# A fitted model's guesses for known or invented materials (not calculations)

With ML-r²SCAN+rVV10 with HSE06 band edges, we obtain for a Co(10$\bar{1}$0) contact to single-layer Bi$_2$Se$_3$ (remark: this method failed a lab check) a Schottky barrier Φ$_n$ of -0.58 eV.

Calculations on the (100) surface of Mg2Ge7S16 (space group I-42m) with ML-r2SCAN yield an ionization potential of 6.18 eV.